# Neural-network predictions for materials that may not exist (not simulated directly)

| Formula | Space group | Functional | Elastic constant (C13) [GPa] |
|---|---|---|---|
| CaLa3F11 | P4322 | ML-DFT-r2SCAN | 59 |
| orthorhombic CuPt₂Te₄ | Cmmm, #65 | ML-r²SCAN+rVV10 | 47 |
| rhombohedral Mg₂NSc₂ | R3̄m, #166 | ML-DFT-r2SCAN | 23 |
| orthorhombic CdIn₄Se₄SrTe₄ | Cccm, #66 | ML-r²SCAN+rVV10 | 20 |
| monoclinic BiLu₇O₃₂Ta₈ | C2, #5 | ML-DFT-r2SCAN | 123 |
| monoclinic Ni₂PbSe₄ | Pm, #6 | ML-DFT-r2SCAN | 27 |
| Sr2Zr2AlGa11Cu8 | C2/m | ML-DFT-r2SCAN | 59 |
| hexagonal BaLa₄Zn | P6̄m2, #187 | ML-DFT-r2SCAN | 12 |
| orthorhombic Ge₂IrSb | Pmn2₁, #31 | ML-DFT-r2SCAN | 76 |
| hexagonal Sb₅Sn₃Te | P6₃/mcm, #193 | ML-DFT-r2SCAN | 28 |
| Ca3Ga2O6 | Pmc21 | ML-DFT-r2SCAN | 65 |
| BiSc2SiO6 | P-1 | ML-DFT-r2SCAN | 83 |
| hexagonal AsC₂GeMn₄ | P6̄m2, #187 | ML-DFT-r2SCAN | 104 |
| orthorhombic AgAu₂Ca₉Mg₁₅Si₁₂ | Immm, #71 | ML-DFT-r2SCAN | 30 |
| tetragonal Sc₁₂Si₃Sn | P4/mmm, #123 | ML-DFT-r2SCAN | 50 |
| rhombohedral AgBS₂ | R3̄m, #166 | ML-DFT-r2SCAN | 21 |